Estimates, from a fitted model

compound | ML-estimated hardness [GPa]
Hf6MgMnSn3Ge4: 5.6
Pt2Ge: 4.08
Ta0.95Re0.05: 2.56
TiCd2: 2.19
Ti0.972Mg0.108Nb0.9Cr4.02: 9.1
Hf0.97Re0.03: 2.09
NbAu4: 2.08
In2GaSb3: 3.08
hexagonal Ca0.8751Eu0.0559Mg2.061Ga0.008 [No. 194]: 2.00
AsRhTa: 5.6
DyMgRbS3: 2.22
MnAlZn2: 2.83
Nb0.1Hf1.9SnC: 4.04
Mn0.07Zn0.93O: 4.89
Nd0.04Y0.96B5.7: 24.8
cubic Se2Yb [No. 227]: 2.14
TbTiNb: 2.19
orthorhombic Mn2Si [No. 62]: 11.0
CsSi3: 3.22
MnAlNi: 4.28
orthorhombic As0.4P0.6 [No. 64]: 4.18